Machine-learning estimates for materials that may not exist (not first-principles results).

crystal  theory  remark  result
Ta₅Sb₄/InAs (001) metal-semiconductor junction  ML-r²SCAN  -  interfacial energy γ 0.8 J/m²
Pd (001) on a Ta-ended tungsten carbide-type TaN (101̄1) substrate  ML-r2SCAN+rVV10  this method failed a lab check  work of interfacial separation per unit area 5.1 J/m²